Note: every value here is a machine-learned estimate of the named method's result; none was calculated or measured. Some random noise has been added.

Question: For the complex formed by an Al vacancy and a Br substitutional on As in zinc blende AlAs (#216), what is the binding energy (positive if they attract) (between neutral defects) in ML-predicted HSE06? Answer: about 3.93 eV.
With exchange and correlation described by ML-predicted HSE06, the E_bind (neutral defects, positive means attraction) for interstitial Co next to interstitial Sc in MgO (Fm-3m) is about 4.6 eV.
The pairing energy for neutral defects (positive = bound) for Ag on In's site next to interstitial Ti in CuAu-I ordered InGaAs2 (P-4m2, an ordered alloy), according to ML-predicted HSE06, is 2.3 eV.
Using ML-predicted HSE06, we find that the E_bind (neutral defects, energy cost of separating the pair) for the F–Fe complex (F_i–Fe_i) in hafnon (HfSiO4) is about 5.40 eV.
Entry for F(i)-Ru(i) in o-HfO2 (No. 29): ML-predicted HSE06 Eb (isolated defects minus complex) for neutral defects = 4.5 eV.
With exchange and correlation described by ML-predicted HSE06, the binding energy for neutral defects (positive = bound) for a nearest-neighbor H_i–W_Mo pair in molybdenite (molybdenum disulphide) (P63/mmc) is about 1.0 eV.
The pair binding energy (neutral charge states, negative if unbound) obtained with ML-predicted HSE06 for the first-neighbour pair formed by Te substituting for S and an added Ru atom on top of the layer in MoS₂ monolayer is 0.4 eV.
ML-predicted HSE06 predicts the E_b for neutral pair from neutral constituents (positive = bound) for Sb on F's site next to interstitial O in CaF2 (Fm-3m) to be 5.4 eV.
Method: ML-predicted HSE06; property: binding energy (positive if they attract) (between neutral defects); structure: the Ta–Bi complex (Ta_i–Bi_Ga) in wurtzite gallium mononitride (P63mc); value: 0.8 eV.
The Eb (neutral defects, energy cost of separating the pair) for a complex of a Cr interstitial and a Li interstitial in rhombohedral perovskite lanthanum aluminate, according to ML-predicted HSE06, is 1.0 eV.
The value we adopt for the ML-predicted HSE06 binding energy (positive if they attract) (between neutral defects) of Bi on O's site next to interstitial C in monoclinic HfO2 (P21/c) is 1.3 eV.
This section concerns WS₂ monolayer containing an adsorbed Cr atom and Sb occupying one S site as nearest neighbours, whose complex binding energy (sum of the two neutral formation energies minus that of the neutral pair) in ML-predicted HSE06 is 1.69 eV.
Density functional theory with ML-predicted HSE06 puts the defect-pair binding energy for a single Pd adatom with the C_S substitutional defect as its nearest neighbour in MoS₂ monolayer (remark: all defects neutral) at 2.42 eV.
